Machine-learning estimates, not calculations

When the orthorhombic SrSn(111)/monoclinic CuAl(001) interface is calculated with ML-estimated r2SCAN+rVV10, the work of separation is 1.8 J/m².

When the tetragonal WSi<sub>2</sub>(001)/cubic PbSe(100) interface is calculated with ML-estimated r2SCAN+rVV10 (remark: this method failed a lab check: work of separation), the work of separation is 1.6 J/m².

When Cmcm TiSi2(021) on Pm-3m ScRh3(110) is calculated with ML-estimated r2SCAN+rVV10, the work of separation is 5.05 J/m².

When the cubic TiRe(110)/orthorhombic Ir<sub>2</sub>Si(100) interface is calculated with ML-estimated r2SCAN+rVV10, the work of separation is 5.39 J/m².

We ran ML-estimated r2SCAN+rVV10 on C-terminated antiperovskite-type Ti<sub>3</sub>AlC(111) covered by La(001) (remark: this method has passed no lab check, and failed one on pairs that react) and found that its work of separation is 3.04 J/m².

We ran ML-estimated r2SCAN+rVV10 on P4/mmm MnPd(110) on P63mc MoN(10-11) and found that its work of separation is 2.9 J/m².

We ran ML-estimated r2SCAN+rVV10 on the orthorhombic V<sub>3</sub>B<sub>4</sub>(001)/orthorhombic BaAg<sub>2</sub>(112) interface and found that its work of separation is 2.11 J/m².

When Pbcn W2C(101) on P63/mmc PdTe(10-11) is calculated with ML-estimated r2SCAN+rVV10, the work of separation is 3.2 J/m².

We ran ML-estimated r2SCAN+rVV10 on I4/m Nb5Se4(100) on Cmcm Al2TiO5(010) (remark: this method failed a lab check: work of separation) and found that its work of separation is 0.86 J/m².

We ran ML-estimated r2SCAN+rVV10 on P213 CoSi(100) on Fm-3m Pt(100) and found that its work of separation is 4.31 J/m².

We ran ML-estimated r2SCAN+rVV10 on F-43m GaAs(110) on Pbam Bi2Al4O9(010) and found that its work of separation is 0.5 J/m².

When the tetragonal In(110)/tetragonal KAlF<sub>4</sub>(001) interface is calculated with ML-estimated r2SCAN+rVV10 (remark: this method failed a lab check: work of separation), the work of separation is 0.17 J/m².